crystal	space group	case	functional	remark	result
Mo(Al) alloy at 600 K	-	-	ML-r²SCAN	-	free energy of segregation to grain boundaries -0.24 eV
barium cobaltate (BaCoO3)	C2/m, monoclinic	Co self-interstitial	ML-DD-RSH-CAM	further charges may be stable	transition level above valence band (+1/0) 2.67 eV
Ta(Ti) alloy at 800 K	-	-	ML-r²SCAN	-	free energy of segregation to grain boundaries -0.40 eV
Hf2GaCo6CuGe6	P-4m2, tetragonal	-	ML-r²SCAN	-	shear modulus 79 GPa
K2CdGe2O6	C2221, orthorhombic	-	ML-r²SCAN	-	electronic permittivity 2.92
Cd3BeTe4	I-42m, tetragonal	Cd-site Ni	ML-r2SCAN+rVV10 with HSE06 band edges	further charges may be stable	transition level above valence band (0/-1) 1.14 eV
K3Si2B6	Pm, monoclinic	-	ML-HSE	-	estimated band gap 1.14 eV
V3Ge (010) surface	Pmmm, orthorhombic	-	ML-RPBE	-	adsorption energy of H by RPBE -0.91 eV
Sb2TeSe2	C2/m	-	ML-r2SCAN and r2SCAN+rVV10	-	static dielectric constant 75
Sr3Y(GaO3)3	P21/c, monoclinic	-	ML-r²SCAN	-	electronic permittivity 3.33
Be2GaMo2N5	Cc, monoclinic	-	ML-r²SCAN	-	formation energy -0.80 eV per atom
Ca2CoAs	Amm2, orthorhombic	-	ML-r2SCAN+rVV10	-	estimated band gap 0.00 eV